Surrogate-model predictions

| Crystal | Theory | Remark | W_sep [J/m²] |
|---|---|---|---|
| film of hexagonal Ti₂GaC (0001) on C54 RuAl₂ (001) | estimated r2SCAN+rVV10 | this method failed a lab check: work of separation | 4.31 |
| film of CuAu-type NbIr (110) on NaCl-type GdSb (100) | estimated r2SCAN+rVV10 | - | 2.84 |
| film of α-Al (110) on cubic Si (111) | estimated r2SCAN+rVV10 | this method failed a lab check: work of separation | 2.15 |
| film of trigonal La₂O₃ (0001) on TiO₂ (101) [I4₁/amd] | estimated r2SCAN+rVV10 | - | 1.49 |
| film of tetragonal ZrH₂ (112) on L12 TmIn₃ (100) | estimated r2SCAN+rVV10 | - | 2.09 |
| Pnma NiSi(001) on Ibam Ba2ZnAs2(110) | estimated r2SCAN+rVV10 | this method failed a lab check: work of separation | 1.29 |
| Co(0001) on N-ended TaN(10−12) (tungsten carbide structure) | estimated r2SCAN+rVV10 | this method has passed no lab check, and failed one on pairs that react | 2.76 |
| film of cubic Nb₃Sn (111) on L12 VRh₃ (100) | estimated r2SCAN+rVV10 | - | 4.49 |
| P4/mmm MnPd(001) on I4/mcm V5Si3(100) | estimated r2SCAN+rVV10 | - | 4.1 |
| Tl (0001) bonded to VSi₂ (0001) (C40 structure) | estimated r2SCAN+rVV10 | this method has passed no lab check, and failed one on pairs that react | 1.37 |
| Cmcm ScGe2(010) on P63/mmc Mo2GaC(0001) | estimated r2SCAN+rVV10 | - | 4.52 |
| film of cubic LaRu₂ (111) on tetragonal TmOI (001) | estimated r2SCAN+rVV10 | this method failed a lab check: work of separation | 0.89 |
| P63/mmc Ta4AlC3(0001) on Pnma BaCO3(100) | estimated r2SCAN+rVV10 | this method failed a lab check: work of separation | 1.24 |
| film of hexagonal Mg (0001) on orthorhombic LaFeO₃ (100) | estimated r2SCAN+rVV10 | this method failed a lab check: work of separation | 1.27 |
| film of trigonal HfTe₂ (0001) on tetragonal NbAs (103) | estimated r2SCAN+rVV10 | - | 0.49 |
| Pm-3m FeNi3(100) on Pnma BaCeO3(001) | estimated r2SCAN+rVV10 | this method failed a lab check: work of separation | 1.96 |